Note: every value here is a machine-learned estimate of the named method's result; none was calculated or measured. Some random noise has been added.

The ML-HSE06 data give the binding energy (separated minus paired, all defects neutral) for C occupying one S site directly beside an extra Mo atom on the monolayer in monolayer MoS2 as 2.6 eV.
The table lists the ML-HSE06 pair binding energy for the As_Mg substitutional defect immediately neighbouring an empty Mg lattice site in MgO (remark: all defects neutral) as 5.3 eV.
ML-HSE06 | Fe at an interstitial site and one S atom in place of a host O atom side by side in α-quartz SiO2 (remark: all defects neutral) | defect-pair binding energy | about 0.5 eV
For a complex of substitutional As on the O site and an interstitial W atom at nearest-neighbour separation in rutile TiO2, the pair dissociation energy (energy needed to split the neutral pair into isolated neutral defects) at the ML-HSE06 level of theory is about 1.47 eV.
ML-HSE06 binding energy (drop in energy from two distant neutral defects to one neutral pair) for the S-on-O substitution next to the Cu_Ga substitutional defect in β-Ga2O3: about 0.18 eV.
The pair binding energy (neutral charge states, negative if unbound) obtained with ML-HSE06 for a complex of Ni substituting for Be and the Se-on-O substitution at nearest-neighbour separation in wurtzite BeO is 1.51 eV.
At the ML-HSE06 level, the binding energy (cost of moving the two defects far apart, all species neutral) for an interstitial Ru atom in the first coordination shell of the B interstitial in hafnon, HfSiO4 is 1.1 eV.
The ML-HSE06 data give the complex binding energy (sum of the two neutral formation energies minus that of the neutral pair) for the Ag-on-B substitution and one Ru atom in an interstitial position in adjacent positions in the BAs lattice as about 2.82 eV.
Entry for one N atom in place of a host O atom and Ca at a site normally held by Si side by side in SiO2 (P3221): ML-HSE06 defect-pair binding energy (all species neutral, positive for attraction) = 1.2 eV.
The table lists the ML-HSE06 binding energy (energy released when two neutral defects form a neutral pair) for Cr occupying one Al site and a vacancy on the Al sublattice in adjacent positions in the zinc-blende AlAs lattice as 0.8 eV.
Density functional theory with ML-HSE06 puts the defect-pair binding energy for one F atom in place of a host O atom directly beside an extra Cl atom between lattice sites in ZnO (P63mc) (remark: all defects neutral) at 3.6 eV.
For a single As atom replacing Sn and the S_O substitutional defect in adjacent positions in the SnO2 lattice, we find the ML-HSE06 pair binding energy (energy of the isolated neutral defects minus that of the neutral pair) to be 0.2 eV.
Q: What is the ML-HSE06 pair stabilization energy (energy saved by combining two neutral defects into a neutral complex) for Sb occupying one As site in the first coordination shell of C occupying one As site in zinc-blende GaAs? A: 0.1 eV.
In the case of a complex of the O monovacancy and Cr on the Si sublattice at nearest-neighbour separation in SiO2 (P3221) (remark: all defects neutral), the pair binding energy from ML-HSE06 is 2.7 eV.
The short answer is that the ML-HSE06 association energy (energy released on pairing, with all species neutral) for one Fe atom in place of a host Al atom directly beside the Sb-on-Al substitution in AlN (P63mc) is about 1.0 eV.
For a system consisting of the nearest-neighbour configuration of a single N atom replacing Te and an interstitial Fe atom in zinc-blende ZnTe, the ML-HSE06 binding energy (separated minus paired, all defects neutral) is 2.44 eV.
